Estimates for ideal, clean interfaces

Calculations on rhombohedral RbIO3(11-20) covered by cubic PbTiO3(110) with surrogate r2SCAN+rVV10 yield a work of separation W_sep of 0.88 J/m2.
Calculations on Fm-3m Ag(100) on Fm-3m PrH2(111) with surrogate r2SCAN+rVV10 yield a work of separation W_sep of 1.38 J/m2.
Calculations on rhombohedral Sr2NI(10-14) covered by tetragonal ZrAl3(101) with surrogate r2SCAN+rVV10 (remark: this method failed a lab check: work of separation) yield a work of separation W_sep of 1.34 J/m2.
Calculations on orthorhombic BiVO4(010) covered by CsCl-type NdZn(110) with surrogate r2SCAN+rVV10 (remark: this method failed a lab check: work of separation) yield a work of separation W_sep of 1.99 J/m2.
With surrogate r2SCAN+rVV10, we obtain for Fm-3m Au(110) on C2/c ZrMo2O8(001) (remark: this method failed a lab check: work of separation) a work of separation W_sep of 0.56 J/m2.
With surrogate r2SCAN+rVV10, we obtain for P4/mbm Mo3B2(100) on Fm-3m Pt(100) a work of separation W_sep of 5.34 J/m2.
With surrogate r2SCAN+rVV10, we obtain for tetragonal SnO2(110) covered by hexagonal YB2(10-11) (remark: this method failed a lab check: work of separation) a work of separation W_sep of 2.26 J/m2.
With surrogate r2SCAN+rVV10, we obtain for orthorhombic RbO(011) covered by cubic SnTe(110) a work of separation W_sep of 0.37 J/m2.
With surrogate r2SCAN+rVV10, we obtain for Pm-3m FeNi3(111) on Cmcm ZrSi2(010) a work of separation W_sep of 4.73 J/m2.
Calculations on cubic BaS(100) covered by rock-salt CdO(100) with surrogate r2SCAN+rVV10 yield a work of separation W_sep of 0.67 J/m2.
With surrogate r2SCAN+rVV10, we obtain for Os(0001) on a baddeleyite-structured HfO2(111) substrate (remark: this method failed a lab check: a work of adhesion's change between two substrates) a work of separation W_sep of 1.54 J/m2.
Calculations on P6/mmm LaCu2(0001) on R-3 MgPSe3(0001) with surrogate r2SCAN+rVV10 (remark: this method failed a lab check: work of separation) yield a work of separation W_sep of 1.92 J/m2.
With surrogate r2SCAN+rVV10, we obtain for fcc Au(100) covered by C15 YNi2(111) a work of separation W_sep of 3.31 J/m2.
With surrogate r2SCAN+rVV10, we obtain for hexagonal BaAg5(0001) covered by kagome CoSn(0001) a work of separation W_sep of 2.06 J/m2.
With surrogate r2SCAN+rVV10, we obtain for cubic ScPd3(100) covered by cubic Fe(100) a work of separation W_sep of 4.06 J/m2.
With surrogate r2SCAN+rVV10, we obtain for Ag(111) on B-ended MoB2(0001) (rhombohedral MoB2 structure) (remark: this method has passed no lab check, and failed one on pairs that react) a work of separation W_sep of 2.25 J/m2.